# Machine-learning estimates for possibly hypothetical materials

film of orthorhombic SrSn(010) on trigonal IrGe4(0001) / ML-r2SCAN+rVV10 (remark: this method failed a lab check) / work of separation (WoS) 1.5 J/m^2
Cs3As2Br6Cl3 in P-3m1 / ML-r2SCAN+rVV10 / modulus of rigidity (G) 10 GPa